compound, space group, system, method, remark, result
Rh(001) on Ta2C(0001) (anti-CdI2 structure), -, -, ML-r²SCAN+rVV10, this method failed a lab check, ideal work of separation 6.47 J/m^2
strontium fluoride (111) [Fm-3m] on a tricalcium tungstate (001) [P21/c] substrate, -, -, ML-r²SCAN+rVV10 with HSE06 band edges, -, valence band offset (SrF2 relative to Ca3WO6) -2.80 eV
"interface of Ba0.5Pb0.5ZrO3 with lead titanate, pseudomorphic on NdScO3(001)", -, -, an ML model of a dielectric-dependent hybrid with spin–orbit coupling, this method failed a lab check, conduction band offset (PbTiO3 relative to Ba0.5Pb0.5ZrO3) -1.29 eV
Mg7Mn5V4O16, R3m, -, ML-r²SCAN+U, -, bulk modulus K 167 GPa
Be5Al6Ga4Se12S8, Fd-3m, -, ML-r²SCAN and r²SCAN+rVV10, -, ε_inf 6.62
SrMgPI, R-3m, -, ML-r²SCAN+rVV10, -, hole effective mass 1.64 mₑ
"titanium dioxide (110) [P42/mnm] on a copper gallium diselenide (101) [I-42d] substrate, fit 2", -, -, ML-r²SCAN+rVV10, this method failed a lab check, ideal work of separation 0.49 J/m^2
amorphous silicon-selenium (52 at.% Si and 48 at.% Se), -, -, ML-r2SCAN, a learned potential made the glass, static dielectric constant 8.1
Ta5Mn8, I-43m, -, ML-r2SCAN, -, formation energy -0.02 eV/atom
Sr2BeSbAs, Cmc21, -, ML-r²SCAN and r²SCAN+rVV10, -, ε_inf 8.6
Ba9Ca6In10S5O25, P4/mmm, -, ML-r2SCAN, -, formation energy -2.39 eV/atom
K8Li8Pb7SnI48, P312, -, ML-PBE0, -, formation energy -0.87 eV/atom
WAg8, I4/mmm, -, ML-r2SCAN, -, estimated VBM–CBM gap 0.00 eV
ordered SrSe0.25Te0.75, C2/m, "(101) slab, from the bulk band edges", ML-r²SCAN+rVV10, -, ionisation energy 4.67 eV
tantalum trialuminide deposited on β-Ga2O3 (100), -, -, ML-r²SCAN with HSE06 band edges, this method failed a lab check, n-type Schottky barrier height -0.03 eV
Rh2P on GaSb(110), -, -, ML-r2SCAN, -, interfacial energy 0.68 J/m^2
Cs10Hg5Te6Mo4O30, P-1, (011) slab, ML-r2SCAN, -, ionisation energy 4.65 eV
a-Si33.6Sc3.3O44.8N18.3, -, -, ML-r2SCAN, a learned potential made the glass, estimated Eg including tail states 3.30 eV
AgMnSc3, P-1, -, ML-HSE06, -, estimated VBM–CBM gap 0.00 eV
Cd3GeTe2F6, P-3m1, -, ML-r²SCAN+rVV10, -, formation energy -1.92 eV/atom
"interface of Si0.5625Ge0.4375 with Sn0.4375Ge0.5625, pseudomorphic on Si0.75Ge0.25(110)", -, -, ML-HSE06 with spin–orbit coupling, this method failed a lab check, valence band offset (Si0.5625Ge0.4375 relative to Sn0.4375Ge0.5625) -0.94 eV
AlSiSe, P-3m1, "neutral Vac_Se center, selenium-rich environment", ML-r²SCAN+rVV10, -, E_form 3.96 eV
a-Al22.2In8.1Zn8.1W2O59.6, -, -, ML-r²SCAN+rVV10, a learned potential made the glass, mass density (ρ) 4.71 g cm⁻³
NbGe, I41md, "diffusion of interstitial germanium, path: the easiest", ML-r²SCAN on a learned potential's paths, -, diffusion barrier 0.31 eV